ML-r²SCAN gives K3AuO2 in P21 a volume of 21.4 Å³ per atom.

ML-r²SCAN gives tetragonal BaCeB2Ir5 in P-4m2 a mean interband ε2 from 800 to 2500 nm of 32.7.

ML-r2SCAN and r2SCAN+rVV10 gives rhombohedral Bi2Te2S in R3m a refractive index of 4.47.

ML-r2SCAN+rVV10 gives Li2SnGeF6 in R3 an estimated least direct gap with spin-orbit coupling of 4.79 eV.